Surrogate-model predictions for real and hypothetical materials

With ML-r2SCAN meta-GGA, we obtain for an YTc/a-HfO2 stack (remark: a learned potential made the glass) a unrelaxed work of separation of 3.3 J/m². Calculations on amorphous Ti0.52Ge0.48O2 with ML-r2SCAN meta-GGA (remark: a learned potential made the glass) yield a formation energy of -2.5 eV/atom. With ML-r²SCAN with HSE06's shift, we obtain for amorphous Ta97Ba3 oxide (remark: a learned potential made the glass; this method failed a lab check) an estimated Tauc gap of 4.7 eV. Calculations on monoclinic Tl10Cr3Fe2O20 (C2/m, #12) with ML-HSE06 hybrid DFT yield an electronic permittivity of 6.1. With ML-r2SCAN meta-GGA, we obtain for orthorhombic CaMg2Ga (Cmcm, #63) a shear modulus of 27 GPa. With ML-r²SCAN with HSE06 band edges, we obtain for the La_Ca defect in cubic CaIn2O4 (calcium indium oxide) (Fd-3m, #227) (in the growth that favours it most) (remark: further charges may be stable) a formation energy with Fermi level in mid gap of -0.9 eV. With ML-r2SCAN meta-GGA, we obtain for triclinic Tl2Se2O5 (03-1) (P1, #1) a surface energy of 0.2 J/m². With ML-r2SCAN meta-GGA, we obtain for orthorhombic Sc6Al5Ge (Cmmm, #65) a shear modulus of 43 GPa. With ML-r²SCAN+rVV10 with HSE06 band edges, we obtain for orthorhombic SrGd2O4(001)/cubic AlSb(111)B (remark: 4f levels left out) a valence offset (film less substrate) of -2.9 eV. Calculations on trigonal Cu5Si4 (0001) (P-3m1, #164) with ML-r2SCAN meta-GGA yield a surface energy of 0.8 J/m². Calculations on NbO(IO3) (Pca21) with ML-r²SCAN+D4 yield a formation energy of -1.8 eV per atom. Calculations on tetragonal PdPtCuAu (P4mm, #99) with ML-r2SCAN meta-GGA yield an estimated band gap of 0.0 eV. With ML-r2SCAN meta-GGA, we obtain for orthorhombic CaHfF6 (Cmme, #67) (remark: without LO-TO splitting) a highest zone-center phonon of 590 cm⁻¹. With an ML model of a learned potential, we obtain for amorphous Ge9Se82Si9 a density of 3.7 g/cm³. With ML-r2SCAN meta-GGA, we obtain for orthorhombic TiTa5 (131) (Cmmm, #65) a surface energy of 2.5 J/m². With ML-HSE06 hybrid DFT, we obtain for the (100) surface of BiAuO3 (Pnma) (from the bulk band edges) an ionization energy of 6.5 eV. With ML-r²SCAN+U, we obtain for orthorhombic Sr(VO)2(AsO4)2 (P2_12_12_1, #19) a hole mass of 10 m_e. Calculations on orthorhombic LaFe2H6 (112) (Cmmm, #65) with ML-r2SCAN meta-GGA yield a work function of 3.3 eV. Calculations on RaBiBS4 (Pc) with ML-r2SCAN meta-GGA yield a hole mass of 2.0 m_e. With ML-r2SCAN meta-GGA, we obtain for tetragonal BaAgZnCo2 (I4mm, #107) a plasma frequency of 3.1 eV. Calculations on UTaC2 (I41/amd) with ML-HSE06 hybrid DFT yield an estimated band gap of 0.0 eV. With ML-r2SCAN meta-GGA, we obtain for a ScZn12/AlSb(110) Schottky junction an interface energy of 0.7 J/m². With ML-r2SCAN meta-GGA, we obtain for amorphous Si67Sr24Al9 oxynitride with 48% N (remark: a learned potential made the glass) a static dielectric constant of 9. Calculations on YSb on N-terminated diamond(110) with ML-r2SCAN meta-GGA yield an interface energy of 4.6 J/m².